Formula & Space group & Theory & ρ$_{calc}$ [g cm⁻³] \\
\hline
C$_{12}$Zn$_8$N$_2$O$_4$S & C2/c, #15 & ML-r²SCAN+rVV10 & 4.01 \\